ML estimates for known or invented materials (not first-principles results):

With ML-r2SCAN+rVV10, we obtain for a-W₁₃.₈Zn₁₃.₈Ga₆.₉O₆₅.₅ (remark: a learned potential made the glass) a formation energy of -2.02 eV/atom.